Estimates, from a fitted model

# ML-estimated coefficient of thermal expansion [10⁻⁶/K]; ML-estimated enthalpy of formation from the elements [eV/atom]; ML-estimated temperature of fusion [K]; ML-estimated θ_D [K]; ML-estimated Young's modulus [gigapascals]
Ga2Mn: 17 -0.19 1073 378 150
CsAlGeO4: 11 -2.6 1519 331 67
ordered Cs0.25Rb0.75Cl: 40 -2.3 926 164 20.5
GdGa3Ge2O8: 6.8 -2.3 1465 357 96
germanium carbide: 3.4 0.12 2030 741 368
Sr2MgSi0.8Ge1.2O7: 10 -3.0 1836 458 114
NiO0.75S0.25: 12 -1.0 1838 475 182
Br2Rb: 44 -1.4 588 113 11.7
Hf0.3Y0.7O1.9: 9 -3.9 2671 475 210
NaCdP: 24 -0.45 1144 287 63
P6_322 Fe1.4Cr0.6N0.91: 12 -0.25 1571 526 269
R-3c Ba3Co2O6: 13 -2.3 1631 302 111
CoFeGeO4: 8 -1.7 1594 491 157
YCr(BS3)2: 10 -1.1 1380 361 78
C2/c KScSi2O6: 8 -3.3 1757 618 146
SrSmNiO4: 11 -2.7 1824 407 165
Li4NbN3: 18 -0.9 1452 586 127
Ti2HSe4: 18 -1.0 1165 250 66
ScNbNi2O6: 9 -2.5 2101 548 217
Ca9Al2PdGe3O20: 10 -2.9 1746 453 106
B2MnTe2O10: 9 -1.8 1199 431 113
CaCu3Ti3.72In0.28O12: 10 -2.6 1808 621 261
Ca2FeF6: 15 -3.6 1347 446 86
Li2B2Al2O7: 11 -3.0 1347 662 120
Ru(CrO4)2: 16 -1.4 792 288 43.0
Co0.3Ni0.7Re2O8: 12 -1.6 1153 287 62
Ir0.25Os0.75: 5.2 -0.04 3001 451 619